ML-DFT-HSE06 predicts that triclinic SrCaNi(PO4)2 [No. 2] has an electronic polarisability of 14.2 Å³ per formula unit.

ML-DFT-r2SCAN predicts that rhombohedral CsSc3In2S2O4 [No. 166] has an electronic polarisability of 32.2 Å³ per formula unit.

ML-r2SCAN and HSE06 gives Sr2Cu2NpS5 [C2/m] an electronic polarisability of 33.5 Å³ per formula unit.

ML-DFT-HSE06 predicts that monoclinic NaAcMgWO6 [No. 11] has an electronic polarisability of 14.3 Å³ per formula unit.

ML-DFT-HSE06 predicts that rhombohedral sodium aluminate (NaAlO2) [No. 166] has an electronic polarisability of 3.38 Å³ per formula unit.

ML-DFT-HSE06 predicts that tetragonal chromium trioxide (CrO3) [No. 113] has an electronic polarisability of 6.19 Å³ per formula unit.

ML-DFT-HSE06 gives trigonal BiAl2O4(OH) [No. 144] an electronic polarisability of 10.9 Å³ per formula unit.

ML-DFT-r2SCAN gives monoclinic ytterbium titanate (Yb2Ti2O7) [No. 12] an electronic polarisability of 18.8 Å³ per formula unit.

ML-DFT-HSE06 predicts that monoclinic ScAs3S9 [No. 9] has an electronic polarisability of 48.4 Å³ per formula unit.

ML-DFT-HSE06 predicts that monoclinic OS [No. 5] has an electronic polarisability of 4.11 Å³ per formula unit.

ML-DFT-r2SCAN gives Zn2ZrO4(SeO3) [P21] an electronic polarisability of 15.8 Å³ per formula unit.

ML-DFT-HSE06 predicts that HgB2Se4 [I-4] has an electronic polarisability of 22.4 Å³ per formula unit.

ML-DFT-HSE06 predicts that tetragonal Fe2SnF6 [No. 136] has an electronic polarisability of 11.0 Å³ per formula unit.

ML-DFT-HSE06 gives tetragonal BiLiS2 [No. 109] an electronic polarisability of 14.6 Å³ per formula unit.

ML-DFT-HSE06 gives tetragonal CrZrAsO6 [No. 102] an electronic polarisability of 12.1 Å³ per formula unit.

ML-DFT-r2SCAN predicts that Sr6CaC(BO3)6 [R-3] has an electronic polarisability of 38.1 Å³ per formula unit.